Estimates, from a fitted model

# ML-estimated Debye temperature θ_D [K]; ML-estimated highest optical phonon frequency [cm-1]; ML-estimated bulk modulus [GPa]
Ba2 Nb1 O6 Sb1 | 318 797 92
Ca3YPd4Te12 | 184 212 52
Ga2 Mo5 Si1 | 450 401 226
Ge6 Mo6 Sc1 | 487 341 184
Br6 Mo6 Y1 | 183 333 35.7
Mg1 Se5 Zn4 | 266 307 61
Ge₂.₉₂Ti₀.₀₈Bi₂Te₆ | 170 177 37.6
MoFe₀.₇Co₁.₂₇ | 435 317 230